Estimates for ideal, clean interfaces

We ran ML-predicted r2SCAN+rVV10 on the rutile IrO₂(110)/marcasite-type CuSe₂(101) interface and found that its work of separation is 1.3 J/m².
When the orthorhombic CaTi₂O₄(010)/bcc Nb(110) interface is calculated with ML-predicted r2SCAN+rVV10, the work of separation is 2.8 J/m².
When the trigonal IrGe₄(10-11)/rhombohedral HgIn(11-20) interface is calculated with ML-predicted r2SCAN+rVV10, the work of separation is 1.4 J/m².
We ran ML-predicted r2SCAN+rVV10 on the tetragonal NbTe₄(110)/L12 ScRh₃(110) interface and found that its work of separation is 2.2 J/m².
When the cubic TaN(100)/fcc Pb(111) interface is calculated with ML-predicted r2SCAN+rVV10, the work of separation is 1.1 J/m².
When the cubic ScPt(110)/Pu2C3-type Y₂C₃(110) interface is calculated with ML-predicted r2SCAN+rVV10, the work of separation is 2 J/m².
When Fm-3m GeTe(111) on I222 Ag2BaSnSe4(010) is calculated with ML-predicted r2SCAN+rVV10, the work of separation is 0.5 J/m².
When the A15 Nb₃Te(111)/bcc K(111) interface is calculated with ML-predicted r2SCAN+rVV10, the work of separation is 0.8 J/m².
We ran ML-predicted r2SCAN+rVV10 on the M'-GdTaO₄(010)/trigonal ThCu₂P₂(0001) interface and found that its work of separation is 0.7 J/m².
When Os(0001)/SiO₂(0001) (quartz type) is calculated with ML-predicted r2SCAN+rVV10 (remark: this method failed a lab check: a work of adhesion's change between two substrates), the work of separation is 0.4 J/m².
When the cubic PbSe(100)/orthorhombic Te₂SO₇(010) interface is calculated with ML-predicted r2SCAN+rVV10, the work of separation is 0.2 J/m².
When Pm-3m PdCu3(111) on P-3m1 Ba5Nb4O15(0001) is calculated with ML-predicted r2SCAN+rVV10 (remark: this method failed a lab check: work of separation), the work of separation is 0.7 J/m².
We ran ML-predicted r2SCAN+rVV10 on the NaCl-type NdSb(100)/hexagonal Ti(0001) interface and found that its work of separation is 2.2 J/m².
We ran ML-predicted r2SCAN+rVV10 on the cubic Cu₃Au(111)/tetragonal Ta₃B₂(111) interface and found that its work of separation is 3.8 J/m².
We ran ML-predicted r2SCAN+rVV10 on the fcc Pt(100)/AlB2-type YbSi₂(11-21) interface and found that its work of separation is 4.9 J/m².
We ran ML-predicted r2SCAN+rVV10 on I-42d ZnGeAs2(101) on Pnnm OsAs2(010) and found that its work of separation is 0.9 J/m².
We ran ML-predicted r2SCAN+rVV10 on the rhombohedral Bi₂Se₃(0001)/tetragonal KInTe₂(100) interface and found that its work of separation is 0.2 J/m².
When the β′-TaRu(101)/face-centered cubic Ag(100) interface is calculated with ML-predicted r2SCAN+rVV10, the work of separation is 2.9 J/m².
When Tl(0001)/Mo-terminated A15-type Mo₃Si(110) is calculated with ML-predicted r2SCAN+rVV10 (remark: this method has passed no lab check, and failed one on pairs that react), the work of separation is 2.2 J/m².
We ran ML-predicted r2SCAN+rVV10 on Cmcm TiSi2(021) on P-62m TaN(10-11) and found that its work of separation is 2.8 J/m².
We ran ML-predicted r2SCAN+rVV10 on the fcc Co(111)/triclinic CaGe₂O₅(010) interface (remark: this method failed a lab check: work of separation) and found that its work of separation is 1.4 J/m².
We ran ML-predicted r2SCAN+rVV10 on R32 Ni3S2(01-12) on P-4m2 AlInAs2(100) [zincblende (110)] (remark: this method failed a lab check: work of separation) and found that its work of separation is 1.5 J/m².
When the cubic TiC(100)/monoclinic Co₂Al₉(001) interface is calculated with ML-predicted r2SCAN+rVV10, the work of separation is 2.9 J/m².
We ran ML-predicted r2SCAN+rVV10 on the CsCl-type NdZn(110)/cubic K₂O(110) interface (remark: this method failed a lab check: work of separation) and found that its work of separation is 1.4 J/m².